1. MgNb2Sn2O8 [C2, #5]: ML-r²SCAN+U hole effective mass 1.53 m_e